nickel containing dissolved fluorine at 900 kelvin by ML-r2SCAN meta-GGA → grain boundary segregation free energy -1.40 eV
Cl in Al at 750 K by ML-r2SCAN meta-GGA → grain boundary segregation free energy -1.40 eV
Te in Al at 900 K by ML-r2SCAN meta-GGA → grain boundary segregation free energy -1.07 eV
Zr in Ti at 900 K by ML-r2SCAN meta-GGA → grain boundary segregation free energy -0.16 eV
silver containing dissolved barium at 600 kelvin by ML-r2SCAN meta-GGA → grain boundary segregation free energy -1.36 eV
aluminum containing dissolved mercury at 450 kelvin by ML-r2SCAN meta-GGA → grain boundary segregation free energy -0.45 eV
cobalt containing dissolved molybdenum at 650 kelvin by ML-r2SCAN meta-GGA → grain boundary segregation free energy -0.28 eV
Pb in Pd at 900 K by ML-r2SCAN meta-GGA → grain boundary segregation free energy -0.31 eV
copper containing dissolved tellurium at 550 kelvin by ML-r2SCAN meta-GGA → grain boundary segregation free energy -0.95 eV
Hg in Mo at 650 K by ML-r2SCAN meta-GGA → grain boundary segregation free energy -1.27 eV
Mg in W at 650 K by ML-r2SCAN meta-GGA → grain boundary segregation free energy -0.76 eV
nickel containing dissolved beryllium at 450 kelvin by ML-r2SCAN meta-GGA → grain boundary segregation free energy -0.39 eV
As in Cu at 750 K by ML-r2SCAN meta-GGA → grain boundary segregation free energy -0.59 eV
ruthenium containing dissolved oxygen at 650 kelvin by ML-r2SCAN meta-GGA → grain boundary segregation free energy -1.45 eV
nickel containing dissolved tellurium at 700 kelvin by ML-r2SCAN meta-GGA → grain boundary segregation free energy -0.92 eV
Ir in Ni at 700 K by ML-r2SCAN meta-GGA → grain boundary segregation free energy -0.21 eV